Surrogate-model predictions for materials that may not exist:

| compound | space group | functional | log moment slope with log volume |
|---|---|---|---|
| lanthanum cobalt telluride (La6CoTe5) | C2/m, monoclinic | ML-r2SCAN+rVV10 | 2.12 |
| barium copper vanadium oxide (Ba2CuVO6) | P21/m, monoclinic | ML-r2SCAN+U | 0.26 |
| Ti4VSi3 | I4/mcm | ML-DFT (r2SCAN) | 5.48 |
| La8Al3Co5Si4 | P63/m | ML-DFT (r2SCAN) | 2.57 |